Surrogate-model predictions

Task: estimate the ML-HSE06 result for Cl substituting for O paired with Si substituting for O in wurtzite ZnO (space group P63mc).
Answer: fixed-charge binding energy for Cl_O(+1) + Si_O(0) → Cl_O–Si_O(+1) 0.17 eV

Task: estimate the ML-HSE06 result for a complex of C on the Si site and a C interstitial in zinc-blende SiGe (space group F-43m) (an ordered alloy) (remark: shallow levels aren't counted).
Answer: ε(0/-1) above the valence band maximum 0.91 eV

Task: estimate the ML-predicted HSE06 result for Cu hopping via vacancies in InP (space group F-43m) (zinc-blende, on In's site, paired with a vacancy of In, charge -5).
Answer: migration barrier 1.81 eV

Q: What does surrogate HSE06 give for Ni occupying one C site paired with one Lu atom in place of a host C atom at nearest-neighbour distance in 3C-SiC?
A: The binding energy (positive if they attract) (between neutral defects) is 1.51 eV.

Q: What does ML-estimated HSE06 give for Ga at a Zr site next to Sb substituting for Zr in monoclinic ZrO2 (space group P21/c) (remark: shallow levels aren't counted)?
A: The transition level for +1/0 relative to the VBM is 0.6 eV.

Task: estimate the ML-r2SCAN result for the interstitial Cl atom in charge state +3 in ZrSiO4 (zircon-type).
Answer: kinetic barrier to long-range diffusion 1.31 eV

Task: estimate the estimated HSE06 result for the Zn_Si-Na_i pair in alpha-quartz SiO2 (remark: shallow levels aren't counted).
Answer: transition level above valence band (0/-1) 1.74 eV

Task: estimate the surrogate r2SCAN result for the +2 state of Mo interstitial in CaF2 (space group Fm-3m) (fluorite-type).
Answer: hopping barrier for long-range diffusion 2.14 eV

Task: estimate the ML-predicted HSE06 result for the first-neighbour pair formed by the Mn-on-Ga substitution and Mn occupying one Ga site in wurtzite GaN (space group P63mc) (remark: shallow levels aren't counted).
Answer: +1/0 level, VBM-referenced 0.85 eV

Q: What does surrogate HSE06 give for Sn on La's site next to Sn on La's site in hexagonal La2O3 (remark: shallow levels aren't counted)?
A: The ε(0/-2) above the valence band maximum is 3.73 eV.

Task: estimate the surrogate r2SCAN result for mobile interstitial Ta [+2] in β-Ga2O3.
Answer: migration enthalpy 1.21 eV

Q: What does ML-predicted r2SCAN give for Be in interstitial configuration [+2] in cuprite Cu2O?
A: The migration barrier is 0.58 eV.

Q: What does ML-HSE06 give for the interstitial Ca atom [+2] in bulk 2H-WSe2?
A: The energy barrier for diffusion (excluding formation) is 1.45 eV.

Task: estimate the ML-predicted HSE06 result for C on Al's site next to Na on Al's site in alpha-Al2O3 (space group R-3c).
Answer: stabilization energy of the pair in C_Al(+1) + Na_Al(+1) → C_Al–Na_Al(+2) 1.42 eV

Task: estimate the estimated HSE06 result for P on Hf's site next to Ta on Si's site in HfSiO4 (space group I41/amd) (remark: shallow levels aren't counted).
Answer: thermodynamic charge transition level (-3/-4) from the valence band 6.54 eV

Q: What does ML-estimated HSE06 give for a nearest-neighbor pair of the W vacancy and Cd substituting for W in 2H-WS2 (space group P63/mmc) (remark: shallow levels aren't counted)?
A: The thermodynamic -2/-3 level above the valence band is 1.32 eV.